Output of a DFT surrogate for real and hypothetical materials (not first-principles results).

V2O5 (Pnma), Re on V's site
functional: ML-r2SCAN+rVV10, against HSE06's band edges
ionization energy of the deepest defect level, measured from the nearer band edge: 1.2 eV

HgBa$_3$O$_4$ (#31), N dopant on an O site
functional: ML-r2SCAN, against HSE06's band edges
ionization energy of the deepest defect level, measured from the nearer band edge: 1.3 eV

BaMgO$_2$ (#152), Zn at an interstitial site
functional: ML-r2SCAN, against HSE06's band edges
ionization energy of the deepest defect level, measured from the nearer band edge: 1.6 eV

Ag2AlBO4 (I-4), Ag vacancy
functional: ML-r2SCAN, against HSE06's band edges
ionization energy of the deepest defect level, measured from the nearer band edge: 0.9 eV

Zn$_2$TiO$_4$ (#74), H at an interstitial site
functional: ML-r2SCAN, against HSE06's band edges
ionization energy of the deepest defect level, measured from the nearer band edge: 0.34 eV

B$_2$AsP (#156), H at an interstitial site
functional: ML-r2SCAN, against HSE06's band edges
ionization energy of the deepest defect level, measured from the nearer band edge: 0.6 eV

Tm$_4$Zr$_3$O$_{12}$ (#2), O-on-Zr antisite defect
functional: ML-r2SCAN, against HSE06's band edges
remark: 4f levels left out
ionization energy of the deepest defect level, measured from the nearer band edge: 2.4 eV

ScBiO$_3$ (#161), Be at an interstitial site
functional: ML-r2SCAN, against HSE06's band edges
ionization energy of the deepest defect level, measured from the nearer band edge: 1.1 eV

CaSnTe$_2$ (#166), Bi dopant on a Te site
functional: ML-r2SCAN+rVV10, against HSE06's band edges
ionization energy of the deepest defect level, measured from the nearer band edge: 0.25 eV

ordered Ge$_{0.5}$Si$_{0.5}$O$_2$ (#152), Sb dopant on a Ge site
functional: ML-r2SCAN, against HSE06's band edges
ionization energy of the deepest defect level, measured from the nearer band edge: 2.8 eV

Ga$_4$SnSb$_2$Te (#121), Mg at an interstitial site
functional: ML-r2SCAN+rVV10, against HSE06's band edges
ionization energy of the deepest defect level, measured from the nearer band edge: 0.16 eV

Zn4Se3S (R3m), interstitial Cu
functional: ML-r2SCAN, against HSE06's band edges
ionization energy of the deepest defect level, measured from the nearer band edge: 0.38 eV

ordered In$_{0.75}$Al$_{0.25}$P (#215), H at an interstitial site
functional: ML-r2SCAN, against HSE06's band edges
ionization energy of the deepest defect level, measured from the nearer band edge: 0.7 eV

CdP$_2$ (#96), Mn dopant on a P site
functional: ML-r2SCAN, against HSE06's band edges
ionization energy of the deepest defect level, measured from the nearer band edge: 0.8 eV

ZnO (#225), P at an interstitial site
functional: ML-r2SCAN, against HSE06's band edges
ionization energy of the deepest defect level, measured from the nearer band edge: 0.6 eV

ordered Ge$_{0.25}$Si$_{0.75}$O$_2$ (#154), F at an interstitial site
functional: ML-r2SCAN, against HSE06's band edges
ionization energy of the deepest defect level, measured from the nearer band edge: 2.1 eV

Mg$_{16}$Al$_2$Sn$_7$P$_{15}$N$_7$ (#24), Bi dopant on a Sn site
functional: ML-r2SCAN+rVV10, against HSE06's band edges
ionization energy of the deepest defect level, measured from the nearer band edge: 0.7 eV

CaGa$_3$SeN$_3$ (#1), Ag dopant on a Ga site
functional: ML-r2SCAN, against HSE06's band edges
ionization energy of the deepest defect level, measured from the nearer band edge: 1.2 eV

As$_4$SiC$_4$ (#186), Mn at an interstitial site
functional: ML-r2SCAN, against HSE06's band edges
ionization energy of the deepest defect level, measured from the nearer band edge: 0.7 eV

Nd3Si6N11 (P4bm), B on Si's site
functional: ML-r2SCAN, against HSE06's band edges
remark: 4f levels left out
ionization energy of the deepest defect level, measured from the nearer band edge: 0.8 eV

In$_4$GeS$_4$ (#205), Cl at an interstitial site
functional: ML-r2SCAN, against HSE06's band edges
ionization energy of the deepest defect level, measured from the nearer band edge: 0.6 eV

Sr$_2$PtTiO$_6$ (#14), K dopant on a Sr site
functional: ML-r2SCAN, against HSE06's band edges
ionization energy of the deepest defect level, measured from the nearer band edge: 0.31 eV

SnO (#31), Tl dopant on a Sn site
functional: ML-r2SCAN+rVV10, against HSE06's band edges
ionization energy of the deepest defect level, measured from the nearer band edge: 0.41 eV

Bi$_2$Te$_2$Se (#166), As at an interstitial site
functional: ML-r2SCAN+rVV10, against HSE06's band edges
ionization energy of the deepest defect level, measured from the nearer band edge: 0.20 eV